Estimates, from a fitted model

# ML-estimated lattice constant a [angstroms]; ML-estimated shear modulus G [GPa]; ML-estimated room-temperature thermal conductivity [W/(m K)]; ML-estimated T_m [K]; ML-estimated bulk modulus [GPa]
Cs2Mg2C6S6N6O3 (P6_3cm, hexagonal) 9.2 6.3 1.96 580 12.7
Sr2ScCoO5 (Pm-3m, cubic) 4.42 54 3.19 1957 113
P63/mmc MoTe0.12Se1.88 3.31 34.2 19.7 1504 47.9
Ca4PdO6 (R-3c, rhombohedral) 9.4 61 2.38 2084 121
P4/nbm SrAg2Hg2O4 7.7 19.3 1.12 1053 59
I4/mcm Pr10Ga5Br4 7.6 27.1 3.51 1408 52
Cs4CdCl6 (R-3c, rhombohedral) 12.6 7.4 0.434 880 14.3
Sr0.9Pr0.1 (P6_3/mmc, hexagonal) 10.0 6.2 6.0 953 13.0
Mg2Cu3Sb2O2 (I4/mmm, tetragonal) 3.90 30.1 14.8 1224 73
P-3m1 LiBiSe2 4.20 21.5 0.81 1113 40.3
Sr3Zn2Cu2P4 (P-3m1, trigonal) 4.08 46.2 3.12 1444 69
P-62m LaInCo 7.2 28.9 4.25 1241 62
Fe3MnC (Pm-3m, cubic) 3.92 91 8.6 1499 173